Surrogate-model predictions

We ran estimated r2SCAN+rVV10 on PaAs(100) on top of Ag(111) and found that its work of separation is 1.7 J m⁻².

We ran estimated r2SCAN+rVV10 on CuS2(100) on top of Pd(111) and found that its work of separation is 2.1 J m⁻².

When PdGa(110) on top of SnSe2(0001) is calculated with estimated r2SCAN+rVV10 (remark: this method failed a lab check: work of separation), the work of separation is 1.1 J m⁻².

We ran estimated r2SCAN+rVV10 on Li3As(10-10) on top of Sn2S3(001) and found that its work of separation is 0.6 J m⁻².

When HoMg(100) on top of VB2(10-12) is calculated with estimated r2SCAN+rVV10, the work of separation is 3.8 J m⁻².

When CoGe2(111) on top of InTe(111) is calculated with estimated r2SCAN+rVV10, the work of separation is 1.1 J m⁻².

When R-3m UO2F2(0001) on C2/m AlNbO4(001) is calculated with estimated r2SCAN+rVV10, the work of separation is 0.3 J m⁻².

When Bi2Ir2O7(111) on top of Ti2C(111) is calculated with estimated r2SCAN+rVV10, the work of separation is 5.7 J m⁻².

When IrSi(011) on top of SrGa4(103) is calculated with estimated r2SCAN+rVV10, the work of separation is 2.2 J m⁻².

We ran estimated r2SCAN+rVV10 on monoclinic MoO2(010) on top of CuS(0001) and found that its work of separation is 0.8 J m⁻².

We ran estimated r2SCAN+rVV10 on Ti3AlN(110) on top of InAs(110) (remark: this method failed a lab check: work of separation) and found that its work of separation is 2.7 J m⁻².

We ran estimated r2SCAN+rVV10 on bcc W(110) on top of NdPt2(110) and found that its work of separation is 4.2 J m⁻².

When Ho(10-11) on top of Sc3InN(110) is calculated with estimated r2SCAN+rVV10, the work of separation is 2.4 J m⁻².

We ran estimated r2SCAN+rVV10 on Na2Se(111) on top of BaZnOS(010) and found that its work of separation is 0.3 J m⁻².

We ran estimated r2SCAN+rVV10 on Ag2SO4(011) on top of orthorhombic BaTiO3(010) and found that its work of separation is 1.3 J m⁻².

We ran estimated r2SCAN+rVV10 on Tm(0001) on top of BaCO3(001) (remark: this method failed a lab check: work of separation) and found that its work of separation is 1.1 J m⁻².